* Sc3Ag2Ga4 intermetallic [C2/m], Ag–Sc antisite pair, charge: 0: ML-r2SCAN meta-GGA swap energy ΔE_swap for two nearby atoms 1.3 eV
* BeGa2Se3O [P4/nnc]: ML-r2SCAN meta-GGA optical dielectric constant 6.1
* TiVFe2 intermetallic [Fm-3m], (110) surface: ML-r2SCAN meta-GGA vacuum work function 4.4 eV
* VCr2Al3 [P-3m1]: ML-r2SCAN meta-GGA formation energy from the elements -0.2 eV per atom